Calculated results with some random noise added

hexagonal GaN, complex of germanium replacing a gallium atom and zinc replacing a gallium atom / approximate HSE06 / binding energy (positive if they attract) (Fermi level at the conduction band's bottom) 0.72 eV
InGaZnO4 in P2/m, substitutional Hf on the In site as a nearest neighbour of one Zn atom in place of a host Ga atom, an ordered alloy / approximate HSE06 / binding energy (positive if they attract) (between neutral defects) 2.77 eV
polar orthorhombic HfO2, nearest-neighbor pair of a Ta_Hf substitution and Sc on the Hf site / approximate HSE06 (remark: some electrons of Sc_Hf–Ta_Hf(-8) may be the host's own; Sc_Hf–Ta_Hf(-8) may not be converged; some electrons of Ta_Hf(-5) may be the host's own; Ta_Hf(-5) may not be converged) / binding energy (positive if they attract) (Sc_Hf(-1) + Ta_Hf(-5) + 2 e⁻ → Sc_Hf–Ta_Hf(-8)) 0.01 eV
silicon, Al on Si's site next to Al on Si's site / approximate HSE06 / binding energy (positive if they attract) (Al_Si(-1) + Al_Si(-1) → Al_Si–Al_Si(-2)) -0.92 eV